README: all listed values are machine-learned estimates of what the stated method would give and should not be cited as calculations or measurements. Some random noise has been added.

The short answer is that the surrogate r2SCAN minimum segregation energy (interface minus semiconductor interior, at the most favourable site) for the amorphous ZrO1.71N0.19/SiGe3(001) interface with an interstitial Ru atom (remark: an idealized interface; a learned potential made the glass) is about -1.2 eV.
We report the surrogate HSE06 pair binding energy (neutral charge states, negative if unbound) for the 1NN complex of Cu at an interstitial site with Ni on the Si sublattice in Si (Fd-3m) as 2.24 eV.
Next is Ir(111) on OsB2(110) (ruthenium diboride structure) with 7.5e14 Al atoms per square centimetre between them (remark: this method has passed no lab check, and failed one on pairs that react), where surrogate r2SCAN+rVV10 puts the relaxed film-substrate work of separation at about 3.1 J/m².
The binding energy that surrogate HSE06 assigns to a single N atom replacing Si and Zr substituting for Si side by side in silicon (remark: all defects neutral) is 2.1 eV.
The entry for a defect pair in bulk 2H-MoS2 with the Ta_i defect next to one P atom in place of a host S atom records the surrogate HSE06 neutral complex binding energy as 2.2 eV.
Within the surrogate r2SCAN+rVV10 approximation, the relaxed work of separation (impurity left on the energetically preferred surface) for the Cu3Au(111)/rutile-type IrO2(110) junction incorporating 1.1e15 S atoms per square centimetre (remark: this method has passed no lab check, and failed one on pairs that react) takes the value about 1.3 J/m2.
Applied to a single N2SbV defect in Ge (Fd-3m) (remark: all defects neutral), surrogate HSE06 gives the total binding energy as about 5.6 eV.
